Surrogate-model predictions

According to ML-predicted r2SCAN+rVV10, hexagonal Tc (10-10) deposited on cubic GeTe (100) (remark: this method failed a lab check: work of separation) has an interfacial work of separation of 2.64 J/m2. At the ML-predicted r2SCAN+rVV10 level, hexagonal WS₂ (0001) deposited on rhombohedral RbSmO₂ (0001) shows an interfacial work of separation of 0.27 J/m2. According to ML-predicted r2SCAN+rVV10, orthorhombic YSi (001) deposited on hexagonal PtSn (10-11) has an interfacial work of separation of 2.86 J/m2. At the ML-predicted r2SCAN+rVV10 level, Cmcm CaTi2O4(001) on Pca21 ZrO2(110) (remark: this method failed a lab check: work of separation) shows an interfacial work of separation of 1.92 J/m2. According to ML-predicted r2SCAN+rVV10, Fm-3m ThN(110) on Pcca BiGaO3(010) (remark: this method failed a lab check: work of separation) has an interfacial work of separation of 2.55 J/m2. According to ML-predicted r2SCAN+rVV10, Ccce AuSn4(010) on P-3m1 PtSe2(0001) has an interfacial work of separation of 0.48 J/m2. According to ML-predicted r2SCAN+rVV10, Zn(0001) on Sc-ended ScB2(11−21) (aluminium diboride structure) (remark: this method has passed no lab check, and failed one on pairs that react) has an interfacial work of separation of 1.88 J/m2. According to ML-predicted r2SCAN+rVV10, P3221 CaIr2P2(0001) on I41/amd LuPO4(100) has an interfacial work of separation of 1 J/m2. According to ML-predicted r2SCAN+rVV10, orthorhombic BiTaO₄ (010) deposited on orthorhombic ScAlN₂ (100) [wurtzite (11-20)] has an interfacial work of separation of 1.76 J/m2. At the ML-predicted r2SCAN+rVV10 level, hexagonal InN (10-10) deposited on tetragonal AgAuF₄ (100) shows an interfacial work of separation of 1.24 J/m2. At the ML-predicted r2SCAN+rVV10 level, tetragonal FePt (001) deposited on B2 YbIn (110) shows an interfacial work of separation of 2.94 J/m2. According to ML-predicted r2SCAN+rVV10, rhombohedral PtTe (0001) deposited on orthorhombic LaRh (010) has an interfacial work of separation of 1.42 J/m2. At the ML-predicted r2SCAN+rVV10 level, cubic GaN (110) deposited on trigonal PtS₂ (0001) shows an interfacial work of separation of 0.48 J/m2. At the ML-predicted r2SCAN+rVV10 level, cubic SrMg (110) deposited on orthorhombic Ba₂ZnAs₂ (110) (remark: this method failed a lab check: work of separation) shows an interfacial work of separation of 0.78 J/m2. At the ML-predicted r2SCAN+rVV10 level, cubic TiRu (110) deposited on orthorhombic SrCaGe (100) (remark: this method failed a lab check: work of separation) shows an interfacial work of separation of 1.51 J/m2. At the ML-predicted r2SCAN+rVV10 level, CdI2-type PdTe₂ (0001) deposited on cubic VH₂ (111) shows an interfacial work of separation of 1.04 J/m2.